Estimates for ideal, clean interfaces

| Formula | Theory | Remark | W_sep [J m⁻²] |
|---|---|---|---|
| Pnma IrGe(011) on Fm-3m RbF(100) | ML-estimated r2SCAN+rVV10 | this method failed a lab check: work of separation | 0.5 |
| K(110) deposited on FeB-type ZrSi(210) | ML-estimated r2SCAN+rVV10 | this method has passed no lab check, and failed one on pairs that react | 0.9 |
| FeAl6(001) (Cmcm)/K2S3(110) (Cmc21) interface | ML-estimated r2SCAN+rVV10 | this method failed a lab check: work of separation | 1.3 |
| R-3m RbLaO2(0001) on F-43m BN(110) | ML-estimated r2SCAN+rVV10 | - | 0.5 |
| YRh2(100) (Fd-3m)/NbSb2(10-1) (C2/m) interface | ML-estimated r2SCAN+rVV10 | - | 2.3 |
| R-3m Pt2Te3(0001) on P63/mmc AuSn(10-11) | ML-estimated r2SCAN+rVV10 | - | 0.7 |
| Au(111) (Fm-3m)/Ba4Ta2O9(0001) (P63/m) interface | ML-estimated r2SCAN+rVV10 | this method failed a lab check: work of separation | 0.5 |
| HoS(100) (Fm-3m)/V3B2(201) (P4/mbm) interface | ML-estimated r2SCAN+rVV10 | - | 2.3 |
| P63/mmc Be(0001) on Pn-3m Cu2O(111) | ML-estimated r2SCAN+rVV10 | this method failed a lab check: work of separation | 2.9 |
| Au(001) deposited on TaN-terminated ε-Fe2N-type Ta2N(11−21) | ML-estimated r2SCAN+rVV10 | this method has passed no lab check, and failed one on pairs that react | 3.5 |
| RuAl(100) (Pm-3m)/LaPt2(100) (Fd-3m) interface | ML-estimated r2SCAN+rVV10 | - | 3.6 |
| Ni2In3(01-11) (P-3m1)/Cu2GeSe3(010) (Cc) interface | ML-estimated r2SCAN+rVV10 | this method failed a lab check: work of separation | 1.2 |
| La(100) (Fm-3m)/TaIr3(100) (Pm-3m) interface | ML-estimated r2SCAN+rVV10 | - | 4.3 |
| Co(10-11) (P63/mmc)/Ti5Te4(110) (I4/m) interface | ML-estimated r2SCAN+rVV10 | - | 2.1 |
| Cu(111) (Fm-3m)/InP(111)B (F-43m) interface | ML-estimated r2SCAN+rVV10 | this method failed a lab check: work of separation | 2 |
| Sn(100) deposited on Sr-terminated orthorhombic perovskite-type SrZrO3(010) | ML-estimated r2SCAN+rVV10 | this method failed a lab check: a work of adhesion's change between two substrates | 0.7 |